Estimated by a model fitted to DFT

Si (Fd-3m), strontium hopping via vacancies, diamond-cubic, on Si's site, paired with a vacancy of Si, charge 0 / ML-estimated HSE06 / migration barrier: 2.49 eV
HfO2 (Pca21), Y_Hf–V_Hf pair carrying total charge -5, polar orthorhombic / estimated HSE06 / migration energy: 2.9 eV
ZrO2, Zn in interstitial configuration [+2], tetragonal / ML-r2SCAN / energy barrier for diffusion (excluding formation): 1.08 eV
SiC (P63mc), Ru_Si-V_Si pair in charge state +4, 4H / ML-r2SCAN / migration barrier: 5.25 eV
bulk hexagonal BN, +1 state of substitutional Cl on the N sublattice diffusing with a N vacancy / surrogate r2SCAN / migration enthalpy: 5.76 eV
ZnTe, C on the Te site paired with a Te vacancy in charge state 0, zinc-blende / ML-predicted r2SCAN / rate-limiting migration barrier: 1.9 eV
BeO (P63mc), Cr migration by the interstitial mechanism, wurtzite, charge +1 / surrogate r2SCAN / hopping barrier for long-range diffusion: 1.47 eV
In2O3, Fe_In bound to a nearest-neighbour In vacancy with charge +2, bixbyite / ML-predicted r2SCAN / migration barrier: 2.66 eV
CdTe, Be_i in charge state +2, zinc-blende / estimated HSE06 / energy barrier for diffusion (excluding formation): 0.71 eV
ZnSe, +2 state of Ti interstitial, zinc-blende / ML-r2SCAN / migration barrier: 1.05 eV
Ge (Fd-3m), Sb migration by the interstitial mechanism, diamond-cubic, charge +1 / ML-r2SCAN / migration barrier: 0.9 eV
MgO (Fm-3m), phosphorus hopping via vacancies, rock-salt, on Mg's site, paired with a vacancy of Mg, charge +1 / surrogate r2SCAN / hopping barrier for long-range diffusion: 3.15 eV
WS2 (P63/mmc), interstitial Cl diffusion, bulk 2H, charge +1 / ML-predicted r2SCAN / migration barrier: 0.8 eV
AlAs (F-43m), Ta atom at an interstitial site, q = 0, zinc-blende / ML-predicted r2SCAN / hopping barrier for long-range diffusion: 1.9 eV